Machine-learning estimates, not calculations

Formula & System & Theory & Complex binding energy for total charge +1 [eV] \\
\hline
baddeleyite-type HfO2 & Be on Hf's site next to In on Hf's site & estimated HSE06 & 1.18 \\